# Output of a DFT surrogate for possibly hypothetical materials (not calculations)

We ran ML-HSE06+D3 on PbY2Te2Se2 [R-3m, No. 166] and found that its estimated band-gap energy is 1.8 eV.
We ran ML-DD-RSH-CAM with spin-orbit coupling on Li3VTeS3 [Pm, No. 6] and found that its estimated band-gap energy is 2.7 eV.
When YAlN2 [Pna2_1, No. 33] is calculated with ML-HSE06, the estimated band-gap energy is 3.8 eV.
We ran ML-HSE06 on YPd2Bi [Fm-3m, No. 225] and found that its estimated band-gap energy is 0.0 eV.
When BaSrTiF6 [P2/c, No. 13] is calculated with ML-HSE06, the estimated band-gap energy is 2.7 eV.
We ran ML-GW (G₀W₀@HSE06) on ZrMg4N4 [P-3m1] and found that its estimated band-gap energy is 2.5 eV.
We ran ML-HSE06 with spin-orbit coupling on Si2P3 [P-31m, No. 162] and found that its estimated band-gap energy is 1.1 eV.
We ran ML-HSE06 on La2Ag2PuSe5 [C2/m, No. 12] and found that its estimated band-gap energy is 0.9 eV.